Q: What does ML-r2SCAN+rVV10 give for Sn2Cs10Sb3AsP2 (space group C2/m, no. 12)?
A: The mean electron effective mass is 0.6 m_e.

Task: estimate the ML-HSE06 with spin-orbit coupling where it matters, over all directions result for SnAl2MgN4 (space group Pc, no. 7).
Answer: mean electron effective mass 0.3 m_e